Rough figures, taken from calculations and perturbed at random.

For monoclinic Ag2SiS3 (001) deposited on cubic CdTe (100), we find the approximate r2SCAN+rVV10 with HSE06 band edges ΔEv (Ag2SiS3 relative to CdTe) to be about -0.17 eV.
[approximate r2SCAN meta-GGA] The ΔE relative to the closest pair (lowest found, q = -2, d = 4.14 Å) for a pair made of a substitutional nitrogen impurity at the oxygen site and a substitutional nitrogen impurity at the oxygen site (N_O–N_O) in HfSiO4 (I41/amd) is -0.3 eV.
Estimated change in the band offsets of Al0.25Ga0.75As relative to GaAs for N substituting for As at the Al0.25Ga0.75As/GaAs(001) heterointerface (sheet concentration of 0.78×10¹⁴ atoms/cm²) (approximate r2SCAN meta-GGA): 0.03 eV.
We consider migration of the F_O–v_O pair in Ga2O3 (C2/m, β-phase, charge state +3) (remark: The guest and the vacancy have formal charges of one sign, so they may repel, and be kept together only by the definition), for which the approximate r2SCAN meta-GGA migration energy (Em) parallel to [0 1 0] is 1.4 eV.
Note on a pair made of a substitutional aluminum impurity at the silicon site and a substitutional aluminum impurity at the silicon site (Al_Si–Al_Si) in zircon-type ZrSiO4: metastable trap level Et − Ev (0/-1) with approximate HSE06 hybrid DFT is 1.59 eV.
The impurity energy in bulk Si0.75Ge0.25 relative to bulk silicon that approximate HSE06 hybrid DFT assigns to O_i at the Si0.75Ge0.25/Si(110) heterointerface (sheet concentration of 1.19×10¹⁴ atoms/cm²) (remark: the alloy is an ordered stand-in) is -0.08 eV.
Going by approximate r2SCAN meta-GGA, the trap level Et − Ev (+1/0) for a pair made of a substitutional titanium impurity at the silicon site and a carbon vacancy defect (Ti_Si–v_C) in 4H-SiC should be about 0.71 eV.
Evaluating the segregation energy relative to the bulk for P-doped a-Ti0.50(Si,Ge)0.50/Si0.5Ge0.5 contact sample 12 (dopant on Si site 2, plane 3, coordination: 2 Ge + 2 Si) with approximate HSE06 + SOC gives -0.60 eV.
